Estimates for ideal, clean interfaces

* Im-3m Cs(100) on Pnma AlO2H(100): estimated r2SCAN+rVV10 (remark: this method failed a lab check: work of separation) ideal work of separation (W_sep) 0.39 J m-2
* Fm-3m Co(110) on P63mc InN(0001)B: estimated r2SCAN+rVV10 (remark: this method failed a lab check: work of separation) ideal work of separation (W_sep) 2.98 J m-2
* P4/mbm Ta3B2(100) on Pm-3m MgPd(100): estimated r2SCAN+rVV10 ideal work of separation (W_sep) 4.61 J m-2
* CrB4(101) (Pnnm)/SiS2(010) (Ibam) interface: estimated r2SCAN+rVV10 (remark: this method failed a lab check: work of separation) ideal work of separation (W_sep) 0.66 J m-2